Estimates for ideal, clean interfaces

Pt$_2$Si (100) [I4/mmm] on a KHoS$_2$ (10$\bar{1}$4) [R$\bar{3}$m] substrate; surrogate r²SCAN+rVV10 (remark: this method failed a lab check: work of separation); work of separation (WoS) 1.11 J/m^2
C (111) [Fd$\bar{3}$m] on an InSb (111)A [F$\bar{4}$3m] substrate; surrogate r²SCAN+rVV10; work of separation (WoS) 2.96 J/m^2
NbTe$_4$ (100) [P4/mcc] on a KTbS$_2$ (0001) [R$\bar{3}$m] substrate; surrogate r²SCAN+rVV10 (remark: this method failed a lab check: work of separation); work of separation (WoS) 0.31 J/m^2
Pm-3m YZn(110) on P-3m1 ZrTe2(0001); surrogate r²SCAN+rVV10; work of separation (WoS) 1.54 J/m^2
Au (100) [Fm$\bar{3}$m] on a CaB$_2$O$_4$ (001) [Pbcn] substrate; surrogate r²SCAN+rVV10 (remark: this method failed a lab check: work of separation); work of separation (WoS) 0.53 J/m^2
TiAl (110) [P4/mmm] on a C (111) [Fd$\bar{3}$m] substrate; surrogate r²SCAN+rVV10 (remark: this method failed a lab check: work of separation); work of separation (WoS) 5.53 J/m^2
InGaP$_2$ (112) [P$\bar{4}$m2] [zincblende (110)] on a ZnF$_2$ (100) [P4$_2$/mnm] substrate; surrogate r²SCAN+rVV10; work of separation (WoS) 0.81 J/m^2
YNi$_2$ (111) [Fd$\bar{3}$m] on a Mo (110) [Im$\bar{3}$m] substrate; surrogate r²SCAN+rVV10; work of separation (WoS) 3.54 J/m^2